1. SnSbTeSeI (No. 150): ML-r2SCAN+rVV10 effective mass of electrons 0.254 m₀
2. GdInNb2O8 (No. 119): ML-DFT-r2SCAN effective mass of electrons 0.74 m₀
3. C15H18Mg2O4S (No. 2): ML-r2SCAN+rVV10 effective mass of electrons 6.7 m₀
4. Cs2(OH)Br (P21/m): ML-DFT-r2SCAN effective mass of electrons 0.39 m₀